# Learned estimates of DFT results for materials that may not exist (not first-principles results)

TiCu2Si4Ni8 in Imm2, neutral Ni vacancy, Ni-rich
functional: ML-r²SCAN
E_form: 0.72 eV

Rb2AgPbGeTe4 in P3m1, trigonal, neutral Ag vacancy, Ag-rich regime
functional: ML-r²SCAN+rVV10
E_form: 0.52 eV

AgNbP2S6 in P2/c, monoclinic, neutral S vacancy, S-rich regime
functional: ML-r²SCAN+rVV10
E_form: 1.14 eV

zirconium aluminum silicide (ZrAlSi) in P-62c, hexagonal, neutral Zr vacancy, Zr-rich regime
functional: ML-r²SCAN
E_form: 2.92 eV